Estimates from a network trained on simulations for real and hypothetical materials.

| formula | space group | case | method | remark | result |
|---|---|---|---|---|---|
| Ba2GaIn3 | #8 | - | ML-DFT-r2SCAN | - | B_0 35.6 GPa |
| elpasolite F6InKRb2 | - | - | ML-DFT-r2SCAN | - | average electron effective mass 0.56 m0 |
| Ba3Nb2O8(01-12) (R-3m) covered by YN(100) (Fm-3m) | - | - | ML-r2SCAN+rVV10 with HSE06 band edges | - | valence band offset ΔE_v (positive if lower in Ba3Nb2O8) 3.64 eV |
| CaBiRuO6 | P-31c | (2-1-12) surface, from the bulk band edges | ML-DFT-HSE06 | - | IP 7.29 eV |
| thallium indium diselenide (111) | #227 | - | ML-r2SCAN+rVV10 | - | IP 4.45 eV |
| Rh2S3(100) (Pbcn) covered by AlInAs2(001) (P-4m2) [zincblende (100)] | - | - | ML-r2SCAN+rVV10 with HSE06 band edges | - | valence band offset ΔE_v (positive if lower in Rh2S3) -0.04 eV |
| Ba2MgWO6 | Fm-3m | K on Ba's site, in the growth that favours it most | ML-r2SCAN with HSE06 band edges | further charges may be stable | energy of defect formation with the Fermi level at the gap centre 0.06 eV |
| O11Sr3Te4 (01-1) | #2 | - | ML-r2SCAN+rVV10 | - | IP 5.74 eV |
| AlHfZn11 | #12 | - | ML-DFT-r2SCAN | - | ΔE_f -0.11 eV atom⁻¹ |
| F11LaZr2 | #72 | - | ML-r2SCAN and HSE06 | - | static relative permittivity 8.9 |
| O11P2W2 | #11 | - | ML-DFT-r2SCAN | - | shear modulus 39.7 GPa |
| Cs2Al5Ga2Sb5As4 | P-1 | - | ML-r2SCAN+rVV10 | without LO-TO splitting | maximum zone-center phonon frequency (no LO-TO splitting) 356 cm⁻¹ |
| stack with a mixed oxide of boron (50%) and magnesium (50%) between amorphous SiO2 and amorphous HfO2 at a coverage of 10.9×10¹⁴ cations/cm² | - | - | ML-DFT-r2SCAN | a learned potential made the glass; this method failed a lab check; the HfO2 is largely crystalline | shift in threshold voltage -0.281 V |
| Cu4GeP10 | #160 | - | ML-r2SCAN, quasi-harmonic to first order | - | mean linear thermal expansion coefficient at room temperature from r2SCAN 9.9 ppm/K |
| sodium selenate (010) | #70 | - | ML-r2SCAN+rVV10 | - | IP 7.27 eV |
| CdSe(10-10)/TiNi2Ga interface | - | - | ML-r2SCAN with HSE06 band edges | this method failed a lab check | φ_Bn -0.20 eV |
| Zr5Si3 on BeTe(110) | - | - | ML-DFT-r2SCAN | - | interfacial energy 0.63 J m⁻² |
| Pnma PrScO3(001) on P6322 CaTa4O11(10-12) | - | - | ML-r2SCAN+rVV10 with HSE06 band edges | 4f levels left out | valence band offset ΔE_v (positive if lower in CaTa4O11) 0.26 eV |
| CrO3Pm | #62 | substitutional nitrogen on the oxygen site (NO) | ML-DFT-HSE06 | further charges may be stable; 4f levels left out | (0/-) CTL above the VBM 1.76 eV |
| CoPt6Sc12 | #204 | - | ML-DFT-r2SCAN | - | estimated energy gap 0.00 eV |
| a-Zr0.65Cu0.2Au0.15 | - | - | ML-DFT-r2SCAN | a learned potential made the glass; the modulus is about 15% above a fully relaxed glass's | elastic modulus 73 GPa |
| Pd3Rh (112) | #139 | - | ML-DFT-r2SCAN | - | surface energy γ 1.67 J m⁻² |
| Si(111)/YB12 interface, with Pt segregation | - | - | ML-DFT-r2SCAN | - | interfacial energy 0.70 J m⁻² |
| Zn0.875Mg0.125O/Ga0.75Al0.25N interface, strained to Al0.1875Ga0.8125N (0001) | - | - | ML-HSE06+SOC | this method failed a lab check | conduction band offset ΔE_c (positive if lower in Mg0.125Zn0.875O) 0.49 eV |